Machine-learning estimates, not calculations

According to ML-estimated HSE06, the Ta_Hf substitutional defect and the Lu-on-Hf substitution side by side in o-HfO2 in Pca21 (remark: shallow levels aren't counted) has a thermodynamic charge transition level (-3/-4) from the valence band of 5.43 eV.

At the ML-predicted r2SCAN level, migration of interstitial P in Al2O3 in R-3c (corundum, charge +1) shows a migration barrier of 1.94 eV.